Sr4Nb2O9 is associated with an ML-estimated melting temperature of 2456 K.
Cs3SbS3 (RT): ML-estimated T_m = 851 K
For the model, Ag$_2$Ni gets an ML-estimated temperature of fusion of 1282 K.
- Na3Sb2: ML-estimated point of fusion ~ 614 K
The ML-estimated melting point T_m of SbPH2Cl10 is generally given as 301 K.